Estimates, from a fitted model

# ML-estimated band gap [eV]; ML-estimated shear modulus G [GPa]
La2CuB4O10: 3.2, 49.5
Lu3Y0.2Al4.8O12: 6.7, 111
Gd2SiZnO6: 6.0, 71
rhombohedral Sb6GeSe10 (R-3m, no. 166): 0.69, 21.5
Zn0.45Hg0.55Se: 0.73, 19.9
BaYb2Si2.97Ti0.03O10: 4.0, 54
Yb2CdO4: 4.1, 52
hexagonal Al0.9Mn0.1N (P6_3mc, no. 186): 5.1, 110
Ga1.94In0.06FeS4: 1.7, 23.7
MgAs2H2Cl14: 3.2, 4.92
Cs2HgTe2: 2.5, 6.3
Sc2Be2Zn2S7: 2.5, 37.6
Rb2NaScI6: 2.8, 6.8
LaEuV2O8: 3.0, 42.9
Lu0.95Pr0.05AsO4: 5.7, 63
Zr(CdO2)2: 3.6, 54
Nb6GaCl16: 1.1, 17.3
ScSiS2.85Te0.15: 2.0, 22.4
Rb2CuTe2: 1.4, 9.5
Sr8Al10B12O41: 5.9, 34.8
RbAl(PtSe3)2: 1.4, 13.5
KYSeO: 3.7, 32.1
B2BaIrO6: 1.4, 36.5
MoS1.83Se0.17: 1.8, 40.9
Li0.2Na0.8I: 5.6, 9.0
ScCu0.25Zn0.75PO: 1.2, 55
tetragonal GdGePO (P4/nmm, no. 129): 1.1, 39.7
Hf2Tl3CuS12: 1.4, 16.9
Cu2GeSe1.83S1.17: 1.2, 26.7
Zn2BHCl2O3: 6.3, 14.7
monoclinic Ba2Gd2Se3O2 (P2_1/c, no. 14): 2.8, 29.2
Sr3Ta2CuS12: 1.7, 19.6